| formula | symmetry | system | functional | remark | result |
|---|---|---|---|---|---|
| intermetallic NiRhCu2 | P4/mmm, No. 123 | - | ML-r2SCAN | - | predicted VBM–CBM gap 0.00 eV |
| cubic Ba3SnO (100)/orthorhombic Y3Ge5 (001) | - | - | ML-r2SCAN+rVV10 | this method failed a lab check | interface separation energy 1.64 J/m2 |
| Er3YS6 (erbium yttrium sulfide) | P21/m, No. 11 | (10-2) facet | ML-r2SCAN+rVV10 | - | E_surf 0.90 J/m2 |
| a-Pr0.9Ti0.1O0.94N0.4/GaN | - | - | ML-r2SCAN with hybrid band edges | a learned potential made the glass; this method failed a lab check; 4f levels left out | conduction band offset (Pr0.9Ti0.1O0.94N0.4 relative to GaN) 0.72 eV |
| β-Al0.75In0.25GaO3/β-Al1.5Ga0.5O3 on β-Al1.5In0.5O3(001) | - | - | an ML model of a dielectric-dependent hybrid+SOC | this method failed a lab check | band offset VBM(β-Al0.75In0.25GaO3) − VBM(β-Al1.5Ga0.5O3) 0.26 eV |
| BL CaGa4N2H4Cl2 | - | - | ML-r2SCAN+rVV10 | this method failed a lab check | separation work 0.308 J/m2 |
| ScGaO3 (scandium gallium oxide) | P61, No. 169 | - | ML-r2SCAN, quasi-harmonic to first order | - | αV/3 at room temperature (r2SCAN) 4.7 ppm/K |
| Ru3IrPdGe3 (ruthenium iridium palladium germanide) | R3, No. 146 | (11-20) facet | ML-r2SCAN | - | E_surf 1.85 J/m2 |